Surrogate-model predictions

Task: estimate the ML-predicted HSE06 result for the oxygen–hydrogen complex (O_i–H_i) in zinc blende InP.
Answer: binding energy (positive if they attract) (between neutral defects) 0.43 eV

Task: estimate the estimated HSE06 result for the cadmium–carbon complex (CdGa–CSb) in zinc blende GaSb.
Answer: binding energy (positive if they attract) (Fermi level at the conduction band's bottom) 0.02 eV

Task: estimate the ML-predicted HSE06 result for the sodium–hafnium complex (NaSn–HfSn) in cassiterite (O2Sn).
Answer: binding energy (positive if they attract) (Hf_Sn(0) + Na_Sn(0) → Hf_Sn–Na_Sn(0)) 0.78 eV

Task: estimate the surrogate HSE06 result for Ti on Zn's site next to W on Ga's site in InGaZnO4 (space group P2/m) (an ordered alloy).
Answer: binding energy (positive if they attract) (Ti_Zn(+2) + W_Ga(+3) → Ti_Zn–W_Ga(+5)) -1.5 eV

Task: estimate the ML-estimated HSE06 result for the sodium–iron complex (NaHf–FeSi) in hafnon (HfO4Si).
Answer: binding energy (positive if they attract) (Fe_Si(+1) + Na_Hf(0) → Fe_Si–Na_Hf(+1)) 1.12 eV

Task: estimate the ML-predicted HSE06 result for the vacancy–germanium complex (VO–GeO) in tetragonal GeO2.
Answer: binding energy (positive if they attract) (between neutral defects) 2.41 eV

Q: What does ML-predicted HSE06 give for the lithium–vacancy complex (Li_i–v_C) in C (space group No. 227)?
A: The binding energy (positive if they attract) (Fermi level at the valence band's top) is 2.31 eV.

Task: estimate the estimated HSE06 result for the hydrogen–carbon complex (H_i–C_i) in MgO (space group No. 225).
Answer: binding energy (positive if they attract) (between neutral defects) 3.14 eV